Estimates, from a fitted model

Table. ML-estimated Debye characteristic temperature [K].
Sr2Fe5As5 = 268
Y4O4Se3 = 317
EuNiAs (P63/mmc) = 251
La0.35Li0.35Ni0.3Ti0.75Hf0.25O3 = 510
Mn3Pb = 234
YbZr3InIr2 = 240
Nb4GeFe = 416
DyMgCu4 = 296
ZnFeON = 426
Mn4LaP12 = 640
MgNiBi4Se8 = 183
Ir2Pb2O7 = 317
LaAuSi (P63mc) = 261
Ga3.25Al0.75SnSe7 = 216
CeNi2Sb2 = 252
FePd2Se2 = 220